| crystal | space group | case | functional | remark | result |
|---|---|---|---|---|---|
| (100) cubic AlGaMg surface | F-43m, #216 | - | ML-DFT-r2SCAN | - | E_ads of CO (r2SCAN) -0.68 eV |
| hexagonal BiMn₃ | P6₃/mmc, #194 | - | ML-DFT-HSE06 | - | estimated band gap 0.00 eV |
| (130) orthorhombic AlInZn₃N₄ surface | Pnma, #62 | - | ML-DFT-r2SCAN | - | ionization potential (IP) 4.55 eV |
| rhombohedral CuPt₃Ba₈ | R-3m, #166 | - | ML-DFT-r2SCAN | - | K_0 13.6 GPa |
| InₓGa₁₋ₓP (x = 0.5625)/AlAs₁₋ₓPₓ (x = 0.5) interface, pseudomorphic on AlSb(001) | - | - | ML-HSE06 with spin–orbit coupling | this method failed a lab check | conduction band offset of AlAs₀.₅P₀.₅ with respect to In₀.₅₆₂₅Ga₀.₄₃₇₅P 0.11 eV |
| (10-1) monoclinic BaRu surface | C2/m, #12 | - | ML-DFT-r2SCAN | - | surface formation energy 0.33 J m⁻² |
| monoclinic strontium peroxide | C2/c, #15 | N_O | ML-r²SCAN with HSE06 band edges | further charges may be stable | (1+/0) charge transition level above the VBM 1.43 eV |
| Au6Mn5Ti3N14 | P3 | - | ML-r²SCAN, quasi-harmonic to first order | - | average linear CTE at 300 K (r2SCAN) 7.5 10⁻⁶/K |
| Fm-3m InTe(100) on Fm-3m TbN(100) | - | - | ML-r²SCAN+rVV10 with HSE06 band edges | this method failed a lab check; 4f levels left out | Schottky barrier height for electrons 0.02 eV |
| orthorhombic NiYSi₃ | Cmmm, #65 | - | ML-DFT-r2SCAN | - | orientation-averaged linear expansion coefficient α(300 K) 9.2 10⁻⁶/K |
| MgO (100) grown on ScBO₃ (10-14) | - | - | ML-r²SCAN+rVV10 with HSE06 band edges | - | valence band offset of MgO with respect to ScBO₃ 1.03 eV |
| TlH2F3 | C2/c | - | ML-DFT-r2SCAN | - | effective hole mass 1.97 m₀ |